the cubic ZnSe(110)/monoclinic YTaO4(11-1) interface was studied in ML-r²SCAN+rVV10 (remark: this method failed a lab check), where its work of interfacial separation equals 0.54 J/m2.

Eu2GaAs2Br2O5 (space group C2/c) was studied in ML-HSE06 with spin-orbit coupling where it matters, over all directions, where its conduction-band effective mass equals 1.02 m_e.

(Y2O3)0.612(MgO)0.347(Nb2O5)0.041 glass was studied in ML-r²SCAN with HSE06's shift (remark: a learned potential made the glass; this method failed a lab check), where its predicted optical band gap (Tauc) equals 4.76 eV.

Fe on In's site in InAlAs2 (space group P-4m2) (in the growth that favours it most) was studied in ML-r²SCAN+rVV10 with HSE06 band edges (remark: further charges may be stable), where its formation energy with the Fermi level at midgap equals 1.01 eV.

Within ML-HSE06 + SOC, the AlN/InxGa1−xN (x = 0.1875) heterojunction grown on Al0.8125Ga0.1875N(0001) (remark: this method failed a lab check) is found to have a conduction-band offset (In0.1875Ga0.8125N minus AlN) of -1.58 eV.

Within ML-DFT (r2SCAN), crystalline Ta3MoN4 on amorphous HfSiO4 with 2 O/nm² between them (remark: a learned potential made the glass) is found to have a W_sep (unrelaxed) of 1.19 J/m2.

Paired Ca-on-Y and Y-on-Ca antisites in CaLuYO4 (space group Pnma) (charge: 0) was studied in ML-DFT (r2SCAN), where its E_f (close antisite pair) equals 0.66 eV.

SiO2/HfO2 (amorphous, oxide dipole layer with Tm/Lu = 50/50) was studied in ML-DFT (r2SCAN) (remark: a learned potential made the glass; this method failed a lab check; the HfO2 is largely crystalline), where its ΔV_T equals -0.241 V.

Sr3AsO5 (space group I4/mcm) was studied in ML-hybrid DFT (HSE06), where its ε_∞ equals 3.39.

Sc4TiS2 (space group Cmcm) was studied in ML-DFT (r2SCAN), where its plasma frequency equals 1.95 eV.

Within ML-r²SCAN+D3, Ge22Se78 glass (remark: a learned potential made the glass) is found to have a formation energy per atom (ΔE_f) of -0.10 eV atom⁻¹.

Within ML-PBEsol+U, As2Te3 (space group P-3c1) is found to have an ε_∞ of 31.7.

Within ML-r²SCAN+rVV10 with HSE06 band edges, single-layer SnS contacted by RuO2(110) (remark: this method failed a lab check) is found to have a φ_Bn of 1.25 eV.

Within ML-DFT (r2SCAN), non-crystalline Fe65Si24P11 (remark: a learned potential made the glass) is found to have a mass per unit volume of 6.59 g/cc.

Within ML-DFT (r2SCAN), a neutral Sc vacancy in ScTi3B2S2 (space group Pmmm) (Sc-rich) is found to have a formation energy E_f of 3.72 eV.

Within ML-r²SCAN+U and HSE06, BaFe2O4 (space group P6322) is found to have an ε_∞ of 3.74.